Zn4Cd2SiSe3S5 in Cm / ML-r2SCAN+rVV10 / formation energy -0.80 eV per atom
CsScCdTe3 in Cmcm / ML-r2SCAN and r2SCAN+rVV10 / low-frequency dielectric constant 14.8
SnTi2Ni9 in P3m1 / ML-r²SCAN / mean linear CTE at 300 K 10.8 10⁻⁶/K
PdPb2 on top of GaSb(100) / ML-r²SCAN / energy per unit interface area 0.46 J/m^2
klebelsbergite (Sb4O4(SO4)(OH)2), S-on-Sb antisite defect / ML-r2SCAN with HSE06 band edges (remark: further charges may be stable) / (0/-) defect level above the top of the valence band 2.03 eV
amorphous silicon zirconium boron oxide (Si0.82Zr0.13B0.05O1.975) / ML-r2SCAN+rVV10 (remark: a learned potential made the glass) / modulus of elasticity 63 GPa
Fe3Si in Fm-3m, Fe and Si on each other's sites, charge: 0 / ML-r²SCAN / energy cost of swapping two nearby atoms 0.40 eV
Si0.4375Ge0.5625/Si0.0625Ge0.9375 on Si(001) / ML-HSE06 + SOC (remark: this method failed a lab check) / conduction-band edge of Si0.0625Ge0.9375 above that of Si0.4375Ge0.5625 0.16 eV
interface of HgMgS (50% Hg) with SiGe (96.875% Ge), pseudomorphic on GaAs(110) / ML-HSE06 + SOC (remark: this method failed a lab check) / conduction-band edge of Si0.03125Ge0.96875 above that of Hg0.5Mg0.5S 0.49 eV
Ru2B3 on top of diamond(100) / ML-r²SCAN / energy per unit interface area 3.95 J/m^2
Ba3Y4O9 in R3 / ML-HSE (remark: without LO-TO splitting) / ω_max(Γ) 671 1/cm
a-Se-S-Ge-Sb-As (22 at.% S, 20 at.% Ge, 14 at.% Sb and 9 at.% As, balance Se) / ML-HSE (remark: a learned potential made the glass) / predicted band gap E_g excluding band-tail states 2.22 eV
Sc3IrO6 in R-3, Y on Sc's site / an ML model of the study of a defect (r2SCAN, against HSE06's band edges, with one trapped carrier's self-interaction removed) (remark: further charges may be stable) / energy of formation of the defect with the Fermi energy at the gap centre, in the growth limit that favours it 0.30 eV
SrGe2P2 in P312, O on P's site / ML-HSE (remark: further charges may be stable) / (+/0) defect level above the top of the valence band 0.40 eV
Cu6Mg4TaAsO12 in C2/m / ML-r2SCAN, without spin-orbit coupling, averaged at 300 K, over all directions / avg. m_h* 4.2 m₀
amorphous Si59B21Sr20 oxide / ML-r2SCAN+rVV10 (remark: a learned potential made the glass) / E_form -2.97 eV per atom
Cr in Im-3m, dilute Si solute / ML-r²SCAN / impurity solution energy relative to its pure element -0.51 eV
amorphous Si55Y28Al17 oxynitride with 8% N / ML-r²SCAN (remark: a learned potential made the glass) / predicted band gap E_g including band-tail states 4.09 eV
a-Ge-S-Si-Sb (32 at.% S, 14 at.% Si and 9 at.% Sb, balance Ge) / ML-r²SCAN (remark: a learned potential made the glass) / dielectric constant κ (static) 16.7
ordered In0.125Ga0.875N in Cm, Mg-for-In substitution / ML-HSE (remark: further charges may be stable) / (+/0) defect level above the top of the valence band 0.01 eV
interface of InGaAs (25% In) with MgSTe (25% Te), pseudomorphic on AlAs(001) / ML-HSE06 + SOC (remark: this method failed a lab check) / valence-band edge of In0.25Ga0.75As above that of MgS0.75Te0.25 1.22 eV
C7H13NO4 in Pc / ML-r²SCAN / low-frequency dielectric constant 3.91
a-SiO2/a-HfO2 heterostructure with a ternary oxide interlayer of 75 cation% Mo and 25 cation% Ba / ML-r²SCAN (remark: a learned potential made the glass; this method failed a lab check; the HfO2 is largely crystalline) / threshold voltage shift -0.675 V
Sr3Y2P4 in Pnnm, (121) surface / ML-GGA-PBEsol / surface energy σ 0.81 J/m^2